ML estimates:

We ran ML-r2SCAN+rVV10 on amorphous La55Hf25Al20 oxide (remark: a learned potential made the glass) and found that its modulus of elasticity is 98 GPa.

We ran an ML model of a learned potential on a-Si–Al–Y–O (25.2 at.% Si, 7 at.% Al, 2.8 at.% Y and 65 at.% O) and found that its density is 2.5 g/cm³.

We ran ML-DFT-r2SCAN on a hexagonal Hf<sub>9</sub>MnBi<sub>2</sub>CN<sub>3</sub>(20-21) slab (#187) and found that its surface energy σ is 1.5 J/m2.

When a-Si–Sr–O (30.6 at.% Si, 4.2 at.% Sr and 65.3 at.% O) is calculated with an ML model of a learned potential, the density is 2.5 g/cm³.